Machine-learning estimates, not calculations

Q: What does ML-estimated r²SCAN+rVV10 give for Cu2CdSiS4 (110) with a CaAg (010) overlayer (remark: this method failed a lab check: work of separation)?
A: The separation work is 1.18 J/m².

Task: estimate the ML-estimated r²SCAN+rVV10 result for Ca3AsN (100) with a Ni3Si (110) overlayer (remark: this method failed a lab check: work of separation).
Answer: separation work 2.3 J/m²

Q: What does ML-estimated r²SCAN+rVV10 give for R3m NiS(11-20) on Pnma CaH2(001) (remark: this method failed a lab check: work of separation)?
A: The separation work is 0.98 J/m².

Q: What does ML-estimated r²SCAN+rVV10 give for ZrSi (010) with a Gd2BiO2 (103) overlayer?
A: The separation work is 1.4 J/m².

Task: estimate the ML-estimated r²SCAN+rVV10 result for Pm-3m Cu3Au(111) on F-43m CdTe(111)B (remark: this method failed a lab check: work of separation).
Answer: separation work 1.19 J/m²

Task: estimate the ML-estimated r²SCAN+rVV10 result for V (110) bonded to YB6 (111) (calcium hexaboride type) (remark: this method has passed no lab check, and failed one on pairs that react).
Answer: ideal work of separation (W_sep) 4.05 J/m²

Task: estimate the ML-estimated r²SCAN+rVV10 result for KAuO2 (001) with a CaH2 (001) overlayer.
Answer: separation work 0.25 J/m²

Q: What does ML-estimated r²SCAN+rVV10 give for Li2O (111) with an AuZn (111) overlayer (remark: this method failed a lab check: work of separation)?
A: The separation work is 0.78 J/m².

Q: What does ML-estimated r²SCAN+rVV10 give for Pm-3m TbZn(100) on Pnma HfSi(210)?
A: The separation work is 2.82 J/m².

Q: What does ML-estimated r²SCAN+rVV10 give for FeNi3 (110) with a V2AlC (0001) overlayer?
A: The separation work is 5.54 J/m².

Task: estimate the ML-estimated r²SCAN+rVV10 result for Ti (0001) bonded to PdSi (111) (MnP type) (remark: this method has passed no lab check, and failed one on pairs that react).
Answer: ideal work of separation (W_sep) 4.06 J/m²

Task: estimate the ML-estimated r²SCAN+rVV10 result for AlInP2 (100) [zincblende (110)] with a ZnIn2Se4 (100) overlayer.
Answer: separation work 0.73 J/m²